compound; space group; functional; highest phonon frequency [cm-1]
NaZr2(AsO4)3; R-3c; ML-r2SCAN; 1024
VOS; Pmmn; ML-r²SCAN+U+rVV10; 705